Surrogate-model predictions

At the estimated hybrid DFT (HSE06) level, a magnesium dopant on a silicon site adjacent to interstitial nitrogen in 4H-silicon carbide shows a complex binding energy (positive if bound) for Mg_Si^{-} + N_i^{0} → (Mg_Si–N_i)^{-} of 1.82 eV.
According to surrogate hybrid DFT (HSE06), a manganese dopant on a hafnium site adjacent to a silicon dopant on an oxygen site in orthorhombic hafnium dioxide (space group Pca21, #29) has a complex binding energy (positive if bound) for Mn_Hf^{-} + Si_O^{0} → (Mn_Hf–Si_O)^{-} of 1.97 eV.
At the surrogate hybrid DFT (HSE06) level, interstitial Co next to interstitial Na in diamond cubic Si (space group Fd-3m) shows a complex binding energy (positive if bound) for EF at the CBM of 0.23 eV.
At the estimated hybrid DFT (HSE06) level, an indium dopant on an aluminum site adjacent to a silicon dopant on an aluminum site in alpha-aluminium oxide (space group R-3c, #167) shows a complex binding energy (positive if bound) for In_Al^{2-} + Si_Al^{-} → (In_Al–Si_Al)^{3-} of 0.89 eV.